These calculated values have been blurred a little, so none is exact.

The approximate r2SCAN result for the strongest segregation energy of the Sb impurity in Al at T = 400 K is about -0.95 eV.
The approximate r2SCAN ΔE relative to the closest pair (lowest found, q = +2, d = 4.31 Å) for the complex formed by Hf on the Zr site and a vacant O site in m-ZrO₂ is about -0.02 eV.
For the segregation energy from bulk In₀.₂₅Ga₀.₇₅As of the Be-on-Ga or Be-on-In substitutional defect at the interface of In₀.₂₅Ga₀.₇₅As on (001) GaAs (1.56×10¹⁴ per cm²), approximate r2SCAN yields 0.00 eV.
In approximate r2SCAN, the ΔE relative to the closest pair (lowest found, q = -1, d = 4.5 Å) associated with the complex formed by Al on the Ga site and Mg on the Ga site in wurtzite GaN (P6₃mc, no. 186) is 0.3 eV.
Checked the approximate r2SCAN ΔE relative to the closest pair (lowest found, q = 0, d = 3.73 Å) for the complex formed by Al on the Ga site and As on the N site in wurtzite GaN and got about -0.39 eV.
We consider Si0.3125Ge0.6875/Si on Si0.5Ge0.5(001), for which the approximate HSE06 with spin–orbit coupling CBM of the second layer relative to the first layer is -0.75 eV.
This section concerns Va_Ti-mediated Sn_Ti diffusion in rock-salt TiN, whose highest transition-state energy among solute hops in approximate r2SCAN is 2.50 eV.
Modelling the Ti impurity in Mo at T = 550 K with approximate r2SCAN, one finds that the free energy of solute segregation to grain boundaries is about -0.09 eV.
Note that the approximate r2SCAN segregation energy from bulk Ge for Li_i at the Si₀.₅Ge₀.₅/Ge(001) heterointerface (0.78×10¹⁴ per cm²) (remark: the alloy is an ordered stand-in) is about -0.13 eV.
